Estimated by a model fitted to DFT

When the (Re_Zr + Sr_Hf) complex in ordered Hf0.5Zr0.5O2 (space group Pc) (chemically ordered alloy) is calculated with ML-predicted HSE06, the binding energy E_b for Fermi energy at the conduction band edge (isolated defects minus complex) is -0.73 eV.
When the (Si_Al + Mn_i) complex in theta-Al2O3 is calculated with estimated HSE06, the binding energy E_b for Si_Al′ + Mn_i× ⇌ (Si_Al-Mn_i)′ (isolated defects minus complex) is 1.15 eV.
We ran ML-predicted HSE06 on the (N_O + Te_O) complex in monoclinic Ga2O3 and found that its binding energy E_b for N_O× + Te_O•• ⇌ (N_O-Te_O)•• (isolated defects minus complex) is 1.24 eV.
We ran ML-estimated HSE06 on the (C_O + W_Hf) complex in monoclinic HfO2 and found that its binding energy E_b for neutral defects (isolated defects minus complex) is 3.41 eV.
We ran ML-HSE06 on the (Sn_Sc + Ti_Sc) complex in cubic Sc2O3 (space group Ia-3) (remark: shallow levels aren't counted) and found that its (+1/−1) thermodynamic transition level above the valence band edge is 4.27 eV.
When the (N_O + C_i) complex in ZnO is calculated with estimated HSE06, the binding energy E_b for N_O× + C_i•• ⇌ (N_O-C_i)•• (isolated defects minus complex) is 1.71 eV.
We ran ML-predicted HSE06 on Bi on Si's site next to interstitial Co in diamond cubic Si (space group Fd-3m) and found that its binding energy E_b for neutral defects (isolated defects minus complex) is 0.24 eV.
We ran ML-estimated HSE06 on the (H_i + Mn_i) complex in AlAs and found that its binding energy E_b for neutral defects (isolated defects minus complex) is 2.16 eV.
When the (Al_Zr + Si_Zr) complex in monoclinic ZrO2 is calculated with ML-predicted HSE06 (remark: shallow levels aren't counted), the (+1/0) thermodynamic transition level above the valence band edge is 0.78 eV.
When the (B_Ga + Sr_Ga) complex in GaN is calculated with surrogate HSE06, the binding energy E_b for B_Ga× + Sr_Ga′ ⇌ (B_Ga-Sr_Ga)′ (isolated defects minus complex) is 0.61 eV.
We ran ML-predicted HSE06 on S on C's site next to interstitial Mn in 4H-SiC (space group P63mc) and found that its binding energy E_b for S_C× + Mn_i× ⇌ (S_C-Mn_i)× (isolated defects minus complex) is 0.86 eV.
When the (Sr_In + V_O) complex in bixbyite In2O3 is calculated with ML-HSE06, the binding energy E_b for Fermi energy at the conduction band edge (isolated defects minus complex) is 1.01 eV.
When the (Mg_Ga + P_Ga) complex in GaAs is calculated with ML-HSE06, the binding energy E_b for Fermi energy at the valence band edge (isolated defects minus complex) is 0.66 eV.
We ran estimated HSE06 on the (P_B + H_i) complex in cubic BN and found that its binding energy E_b for P_B•• + H_i′ ⇌ (P_B-H_i)• (isolated defects minus complex) is 3.36 eV.
We ran ML-HSE06 on interstitial O diffusion in InP (doubly negative) and found that its migration barrier is 1.89 eV.
We ran estimated HSE06 on Sc on Sn's site next to interstitial F in rutile SnO2 (space group P42/mnm) and found that its binding energy E_b for Sc_Sn′ + F_i× ⇌ (Sc_Sn-F_i)′ (isolated defects minus complex) is 0.68 eV.
We ran estimated HSE06 on the (Ba_C + C_i) complex in diamond (C) (remark: shallow levels aren't counted) and found that its (+2/+1) thermodynamic transition level above the valence band edge is 1.57 eV.
We ran surrogate HSE06 on Li on Si's site next to Sc on Si's site in α-quartz SiO2 (space group P3221) (remark: shallow levels aren't counted) and found that its (+1/0) thermodynamic transition level below the conduction band edge is 6.45 eV.
When the (Al_B + Al_B) complex in cubic BAs is calculated with ML-predicted HSE06, the binding energy E_b for neutral defects (isolated defects minus complex) is -0.14 eV.
We ran surrogate HSE06 on the (Be_Al + C_Al) complex in AlN and found that its binding energy E_b for Be_Al′ + C_Al′ ⇌ (Be_Al-C_Al)′′ (isolated defects minus complex) is 0 eV.
When the (Ba_In + V_In) complex in CuAu-I ordered In0.5Ga0.5As (chemically ordered alloy) is calculated with ML-HSE06 (remark: shallow levels aren't counted), the (−1/−2) thermodynamic transition level above the valence band edge is 0.49 eV.
We ran estimated HSE06 on the (F_O + Te_O) complex in alpha-quartz GeO2 (space group P3121) and found that its binding energy E_b for F_O• + Te_O••• ⇌ (F_O-Te_O)•••• (isolated defects minus complex) is -0.74 eV.
We ran ML-HSE06 on the (Te_Ge + Cl_i) complex in Ge and found that its binding energy E_b for Te_Ge•• + Cl_i• ⇌ (Te_Ge-Cl_i)••• (isolated defects minus complex) is -0.48 eV.